Surrogate-model predictions for real and hypothetical materials (not calculations)

* amorphous In53Hf24Zn23 oxide: ML-r²SCAN+rVV10 (remark: a learned potential made the glass) density 7.3 g/cm3
* a-Hf0.5Sb0.15Te0.35: ML-r²SCAN+rVV10 (remark: a learned potential made the glass) density 9.8 g/cm3
* a-Nb0.68Ti0.14W0.1Si0.08O2.44: ML-r²SCAN+rVV10 (remark: a learned potential made the glass) density 4.1 g/cm3
* a-Si0.52Al0.27P0.21O1.97: ML-r²SCAN+rVV10 (remark: a learned potential made the glass) density 2.3 g/cm3
* amorphous As39Ge26Te14Se21: ML-r²SCAN+rVV10 (remark: a learned potential made the glass) density 4.9 g/cm3
* amorphous Si94Y6 oxynitride with 14% N: ML-r²SCAN+rVV10 (remark: a learned potential made the glass) density 2.5 g/cm3
* amorphous Ag82Mg14La4 oxide: ML-r²SCAN+rVV10 (remark: a learned potential made the glass) density 7.1 g/cm3
* a-B0.63Bi0.31Ge0.06O1.53: ML-r²SCAN+rVV10 (remark: a learned potential made the glass) density 5.1 g/cm3
* a-Nb0.72Hf0.28O2.36: ML-r²SCAN+rVV10 (remark: a learned potential made the glass) density 5.4 g/cm3
* Ta0.36Cu0.32Ga0.1P0.22 amorphous alloy: ML-r²SCAN (remark: a learned potential made the glass) density 11.2 g/cm3
* a-Pb0.56Lu0.44O1.22: ML-r²SCAN+rVV10 (remark: a learned potential made the glass) density 8.7 g/cm3
* a-Ca0.68Sr0.14Hf0.13Sn0.05O1.18: ML-r²SCAN+rVV10 (remark: a learned potential made the glass) density 4.3 g/cm3
* Hf0.82Al0.13Cu0.05 amorphous alloy: ML-r²SCAN (remark: a learned potential made the glass) density 12.6 g/cm3
* amorphous silicon germanium aluminum oxynitride (Ge/(Si+Ge+Al) = 0.15, Al/(Si+Ge+Al) = 0.13, N/(N+O) = 0.8): ML-r²SCAN+rVV10 (remark: a learned potential made the glass) density 3.3 g/cm3
* amorphous Ni24B66Mg10: ML-r²SCAN (remark: a learned potential made the glass) density 5.1 g/cm3
* a-W0.56Sn0.15Sb0.07Te0.22: ML-r²SCAN+rVV10 (remark: a learned potential made the glass) density 11.8 g/cm3
* a-Ta0.55Zr0.37La0.08O2.23: ML-r²SCAN+rVV10 (remark: a learned potential made the glass) density 7.0 g/cm3
* amorphous B23Se55Sb22: ML-r²SCAN+rVV10 (remark: a learned potential made the glass) density 4.4 g/cm3
* amorphous Sb32Ta33Se35: ML-r²SCAN+rVV10 (remark: a learned potential made the glass) density 8.3 g/cm3
* a-Zn0.38La0.38Y0.24O1.31: ML-r²SCAN+rVV10 (remark: a learned potential made the glass) density 5.8 g/cm3
* a-Ge0.34As0.18Te0.48: ML-r²SCAN+rVV10 (remark: a learned potential made the glass) density 5.3 g/cm3
* amorphous Sr62Cu38 oxide: ML-r²SCAN+rVV10 (remark: a learned potential made the glass) density 4.8 g/cm3
* amorphous Hf64Ca23Lu13 oxide: ML-r²SCAN+rVV10 (remark: a learned potential made the glass) density 8.1 g/cm3
* amorphous Si68Al19P8Ca5 oxide: ML-r²SCAN+rVV10 (remark: a learned potential made the glass) density 2.3 g/cm3